Task: estimate the ML model of the study of adsorption in HSE06+D4 (starting from r2SCAN's structures) result for a (0 1 0)-oriented Y2W3Si4 surface [No. 62].
Answer: E_ads(H) from HSE06+D4 -0.99 eV

Task: estimate the ML-r2SCAN meta-GGA result for Ba2SnO2Se2 [No. 12] (at T = 300 K).
Answer: κ_lat without phonon-isotope scattering 2.92 W m-1 K-1

Q: What does ML-r2SCAN+U give for CaBi2(HAsO4)(AsO4)2 [No. 2]?
A: The estimated energy gap is 4.07 eV.

Q: What does ML-r2SCAN meta-GGA give for BaNi2Si2 [No. 129]?
A: The formation energy is -0.41 eV/atom.

Task: estimate the ML-r2SCAN meta-GGA result for ZrGa2 on 3C-SiC(110).
Answer: interface energy 2.29 J/m^2

Q: What does ML-r2SCAN meta-GGA give for BaCuSn2H5F6 [No. 14]?
A: The hole eff. mass is 7.9 m0.

Task: estimate the ML-r2SCAN meta-GGA result for a (01-11)-oriented Cr2Be7GaAl2 surface [No. 164].
Answer: workfunction 4.34 eV

Task: estimate the ML-r2SCAN+U result for spinel CoMn2O4 (remark: without LO-TO splitting).
Answer: ω_max(Γ) 646 cm-1